Rough figures, taken from calculations and perturbed at random.

Checked the approximate HSE06 metastable (5+/4+) defect level below the bottom of the conduction band for the Ca<sub>Hf</sub>-S<sub>O</sub> associate in monoclinic HfO<sub>2</sub> (P2<sub>1</sub>/c, #14) (remark: Ca_Hf–S_O(+4) may not be converged) and got about 5.63 eV.
In the approximate HSE06 description of the Ta<sub>Mo</sub>-V<sub>S</sub> associate in 2H-MoS<sub>2</sub> (P6<sub>3</sub>/mmc, #194), the (-/2-) defect level above the top of the valence band is 1.5 eV.
The value we adopt for the approximate HSE06 E<sub>bind</sub> (neutral defects, > 0 is attractive) of a pair made of chlorine incorporated on the carbon sublattice and vanadium incorporated on the silicon sublattice in 4H-SiC is 1.58 eV.
If you need the valence-band edge of In<sub>0.125</sub>Ga<sub>0.875</sub>P above that of AlAs<sub>0.1875</sub>P<sub>0.8125</sub> for InGaP (In fraction 0.125)/AlAsP (P fraction 0.8125) grown on AlAs<sub>0.1875</sub>P<sub>0.8125</sub>(001), approximate HSE06 + spin-orbit coupling gives 0.43 eV.
In the case of the Mg<sub>Zn</sub>-V<sub>O</sub> associate in InGaZnO<sub>4</sub> (P2/m, #10, ordered alloy phase), the metastable (2+/+) defect level above the top of the valence band from approximate HSE06 is 2.97 eV.
For the Ge<sub>C</sub>-O<sub>C</sub> associate in C (Fd-3m, #227), we find the approximate HSE06 (+/0) defect level below the bottom of the conduction band to be 3.48 eV.
In approximate r²SCAN, the interface segregation energy with respect to a bulk-like site in GaN associated with O in place of N at the interface of In0.25Ga0.75N on GaN(0001) (0.95×10¹⁴ per cm²) is -0.46 eV.
Applied to the S<sub>O</sub>-Y<sub>Hf</sub> associate in m-HfO<sub>2</sub> (remark: S_O–Y_Hf(+7) may not be converged; a level of S_O–Y_Hf may be missing), approximate HSE06 gives the metastable (7+/6+) defect level below the bottom of the conduction band as 4.93 eV.
When the Sr<sub>Hf</sub>-Cu<sub>i</sub> associate in baddeleyite-type HfO<sub>2</sub> (remark: the host may rearrange around Sr_Hf–Cu_i(-3)) is treated with approximate HSE06, the metastable (2-/3-) defect level below the bottom of the conduction band is about 1.2 eV.
Estimated lowest site segregation energy ΔE<sub>seg</sub> for a solid solution of scandium in silver at a temperature of 550 K (approximate r²SCAN): about -0.1 eV.
For O migration by the vacancy mechanism in SiC (P63mc, 4H, on C's site, paired with a vacancy of C, charge 0), the approximate r²SCAN migration barrier in the (0 0 1) plane is 3.11 eV.
With the approximate r²SCAN functional, the Q (diffusion) for V<sub>Al</sub>-mediated Nb<sub>Al</sub> diffusion in fcc Al (Fm-3m, #225) works out to 2.78 eV.
With the approximate HSE06 functional, the (+/0) defect level above the top of the valence band for Nb on W's site next to a vacancy of W in 2H-WSe2 (P63/mmc) (remark: at or just beyond a band edge in HSE06) works out to about -0.38 eV.
For reference, the approximate HSE06 + spin-orbit coupling conduction-band edge of Al<sub>0.125</sub>Ga<sub>0.875</sub>As above that of AlAs for AlAs/AlGaAs (Al fraction 0.125) grown on GaAs(110) is -0.35 eV.
Question: For S substituting for Ge at the interface between GaAs and the Ge(110) substrate (areal density 1.46 × 10¹⁴ cm⁻²) (remark: another sort of site lies lower), what is the shift in band alignment of GaAs with respect to germanium in approximate HSE06? Answer: about 0.44 eV.
Modelling the C<sub>S</sub>-Ti<sub>Mo</sub> associate in 2H-MoS<sub>2</sub> with approximate r²SCAN, one finds that the (0/-) defect level above the top of the valence band is about 0.66 eV.
The table lists the approximate HSE06 E<sub>m</sub> along [0 0 1] for He<sub>i</sub> diffusion in wurtzite BeO (P6<sub>3</sub>mc, #186, charge state 0) as 1.83 eV.
